MgGa₂Si₂Se₇ (space group R3̄, no. 148); ML-r2SCAN+rVV10 and r2SCAN; intensity of the strongest IR band 1101 km/mol
C₇H₈O₂S₂ (space group I4̄3m, no. 217); ML-r²SCAN; intensity of the strongest IR band 1089 km/mol
CsMnF₃ (space group Pa3̄, no. 205); ML-r2SCAN+U and HSE06; intensity of the strongest IR band 482 km/mol
BaBiO(PO₄) (space group P1̄, no. 2); ML-r²SCAN; intensity of the strongest IR band 1272 km/mol
LiAl(VO4)(OH) (space group P-1); ML-r²SCAN; intensity of the strongest IR band 1576 km/mol
In₂TeO₅ (space group P1, no. 1); ML-r2SCAN+rVV10 and r2SCAN; intensity of the strongest IR band 743 km/mol
SnWO₄ (space group Pnna, no. 52); ML-r²SCAN; intensity of the strongest IR band 1811 km/mol
Ra₂Zn₂Sb₂O (space group P6₃/mmc, no. 194); ML-r²SCAN; intensity of the strongest IR band 1410 km/mol
Mg₃Zn₃Ge₆W₂Se₆O₃₆ (space group R3̄, no. 148); ML-r²SCAN; intensity of the strongest IR band 5729 km/mol
MgInAsTe (space group R3m, no. 160); ML-r2SCAN+rVV10 and r2SCAN; intensity of the strongest IR band 398 km/mol
CsBiSeS (space group P6₃mc, no. 186); ML-r2SCAN+rVV10 and r2SCAN; intensity of the strongest IR band 901 km/mol
Cs₂NbTlAu₂F₁₂ (space group Pnma, no. 62); ML-r²SCAN; intensity of the strongest IR band 906 km/mol
Sr₃Pu₃Ga₂Cl₆O₁₂ (space group P3̄m1, no. 164); ML-r2SCAN+U and HSE06; intensity of the strongest IR band 3969 km/mol
Rb₂SeO₄ (space group Pnma, no. 62); ML-r²SCAN; intensity of the strongest IR band 489 km/mol
SrMg(O2)2 (space group C2); ML-r²SCAN; intensity of the strongest IR band 335 km/mol
CdMnO₃ (space group P1̄, no. 2); ML-r2SCAN+U and HSE06; intensity of the strongest IR band 1048 km/mol
LiPdGaF₆ (space group P3̄1c, no. 163); ML-r2SCAN and HSE06; intensity of the strongest IR band 788 km/mol
Ta₃Zn₂PdF₁₈ (space group Imma, no. 74); ML-r2SCAN+rVV10 and r2SCAN; intensity of the strongest IR band 1367 km/mol
Mo₂(SeO₄)₃ (space group P2₁/c, no. 14); ML-r2SCAN+U and HSE06; intensity of the strongest IR band 3249 km/mol
TiSnO₄ (space group I4̄m2, no. 119); ML-r²SCAN; intensity of the strongest IR band 3336 km/mol
In2WO6 (space group P-31m); ML-r²SCAN; intensity of the strongest IR band 4252 km/mol
Ba₂SrCaSb₂O (space group Immm, no. 71); ML-r2SCAN+rVV10 and r2SCAN; intensity of the strongest IR band 949 km/mol
LiBS2 (space group R3c); ML-r²SCAN; intensity of the strongest IR band 784 km/mol
Sr₃BP₃ (space group P4/mmm, no. 123); ML-r²SCAN; intensity of the strongest IR band 1877 km/mol